Surrogate-model predictions

estimated HSE06 run on monoclinic HfO2 (space group P21/c), first-neighbour pair formed by a vacancy left by a missing O atom and the Si_O substitutional defect (remark: shallow levels aren't counted) finished: transition level above valence band (+6/+4) = 2.1 eV
surrogate HSE06 run on alpha-Al2O3, Ge occupying one Al site with Re on the Al sublattice as its nearest neighbour (remark: shallow levels aren't counted) finished: +1/-1 level relative to the VBM = 5.39 eV